This document contains no calculations or measurements, only machine-learned estimates of what each named method would give. Some random noise has been added.

Method: estimated r2SCAN; property: bulk-to-interface segregation energy; structure: the Hf interstitial sitting between the TaGe2 film and the Si(110) surface (remark: an idealized interface); value: about -3.7 eV.
Our estimated HSE06 estimate of the binding energy of the added interstitial for the Mo_i defect bound to a vacancy decorated with four Mg on adjacent substitutional sites in Si (remark: all defects neutral) is about 2.8 eV.
The estimated HSE06 prediction for the stepwise interstitial binding energy of the defect in silicon made by adding interstitial Al to a vacant site bordered by one Be in substitutional positions (remark: all defects neutral) is 4.9 eV.
Based on estimated HSE06, the binding energy for the first-neighbour pair formed by a single Hf vacancy and a single Zn atom replacing Hf in hafnon, HfSiO4 (remark: all defects neutral) is estimated at 1.08 eV.
The interface segregation energy (referenced to the dopant inside the semiconductor, negative if the best interface site attracts it) obtained with estimated r2SCAN for a single Pt interstitial at the interface between TiSe (relaxed from COD 1538229) and Si(001) (remark: an idealized interface) is -2.2 eV.
Modelling SiGe (F-43m) containing Cd occupying one Si site and the B_i defect as nearest neighbours with estimated HSE06, one finds that the binding energy (drop in energy from two distant neutral defects to one neutral pair) is about 1.5 eV.
